{"formula": "CrSi/Si(100) interface", "xc": "ML-r2SCAN", "γ_int [J/m2]": 1.8}